Estimated by a model fitted to DFT

With ML-estimated HSE06, we obtain for a pair made of a Li interstitial and an Al-on-C substitution in 4H-SiC a binding energy Eb (Al(C) (q = 0) + Liᵢ (q = +1) -> (Al(C)-Liᵢ) (q = +1), energy cost of separating the pair) of 0.67 eV.